Estimates, from a fitted model

Columns: ML-estimated stiffness coefficient C12 [GPa]; ML-estimated elastic modulus [gigapascals]; ML-estimated Debye temperature [K]
YMgNi4: 96 157 378
YbAs2: 34.7 98 247
Ga0.85Sn0.15Sb: 36.3 74 256
TbYb3Mg3: 20.1 41.4 178
LaP3F18: 9.2 22.3 240
Bi0.96Sb0.04 (R-3m, no. 166): 24.9 36.9 121
Rb3ScF6: 17.8 40.1 261
Mo3As7: 92 220 411
TeS0.1O1.9: 41.5 54 240
Ta0.4Au0.6: 170 187 246
MoNb2: 145 164 337
Fe0.98Ba0.02CO3: 113 111 500
Zn0.74Pr0.009Fe0.171Mg0.08Al2O4: 169 264 747
Ag3Ni: 105 103 253
Si2Ni2MoC (I4/mmm, no. 139): 160 247 479
Fe0.8676Sc0.0754O: 123 146 483
F2: 3.57 8.9 157
Mg5I3O12F: 38.6 88 380
SrMg(CO3)2: 66 102 492
VAl: 105 183 537
Cs2TbAgBr6: 14.8 23.7 136
TlPd: 85 76 187
La2Tc2O7: 111 183 437
Os0.75C0.25: 256 469 417
In0.91Hg0.09: 33.9 21.0 113
TiGe: 92 196 473
Mo3Sb4.22Te2.78: 62 138 271
MgSn3: 36.4 46.3 195
Mo3Sb5.63Te1.37: 73 150 276
Ni0.28Au0.72 (Fm-3m): 159 109 203
Ca3La3Ga5O15: 99 185 493
Cs3RbHgBr4Cl2: 8.3 14.3 104